# Values estimated by a neural network for real and hypothetical materials (not calculations)

compound, symmetry, functional, remark, result
triclinic Ba₄Ac₂Te₄H₆SO₁₅, #2, ML-hybrid DFT (HSE06), -, predicted band gap 3.9 eV
P-3m1 SiTe2(0001) on P63mc GaN(10-10), -, ML-r2SCAN+rVV10 with HSE06 band edges, this method failed a lab check, electron barrier 1.7 eV